AgNiI3 (space group R-3) | ML-r2SCAN+U+rVV10 | heat of formation: -0.27 eV/atom
LaLiNa2Sb2 (space group Ibam) | ML-r2SCAN+rVV10 | heat of formation: -0.89 eV/atom